Crystal & Theory & Remark & Formation energy per atom [eV/atom] \\
\hline
non-crystalline TeO$_2$-Bi$_2$O$_3$ (molar ratio 93:7) & ML-r2SCAN+rVV10 & a learned potential made the glass & -1.1 \\
non-crystalline B$_{48}$Ni$_{43}$W$_9$ & ML-r²SCAN & a learned potential made the glass & -0.1 \\
non-crystalline BaO-SrO (molar ratio 82:18) & ML-r2SCAN+rVV10 & a learned potential made the glass & -2.7 \\
non-crystalline Hf$_{0.46}$Al$_{0.37}$Si$_{0.17}$O$_{1.53}$N$_{0.19}$ & ML-r2SCAN+rVV10 & a learned potential made the glass & -3.2 \\
non-crystalline Fe$_{43}$B$_{39}$P$_{18}$ & ML-r²SCAN & a learned potential made the glass & 0.0 \\
non-crystalline Al$_2$O$_3$-Y$_2$O$_3$ (molar ratio 59:41) & ML-r2SCAN+rVV10 & a learned potential made the glass & -3.5 \\
amorphous Co66B25C9 & ML-r²SCAN & a learned potential made the glass & 0.1 \\
non-crystalline ZnO–SnO$_2$–Ga$_2$O$_3$ (50 mol% ZnO, 41.3 mol% SnO$_2$, 8.7 mol% Ga$_2$O$_3$) & ML-r2SCAN+rVV10 & a learned potential made the glass & -1.7 \\
amorphous Fe59Te41 oxide & ML-r2SCAN+rVV10 & a learned potential made the glass & -1.6 \\
amorphous Al55Ge24Ca21 oxide & ML-r2SCAN+rVV10 & a learned potential made the glass & -2.9 \\
non-crystalline Ge$_{46}$Sn$_{33}$S$_{21}$ & ML-r2SCAN+rVV10 & a learned potential made the glass & 0.0 \\
amorphous Ba21Fe72S7 & ML-r2SCAN+rVV10 & a learned potential made the glass & 0.0 \\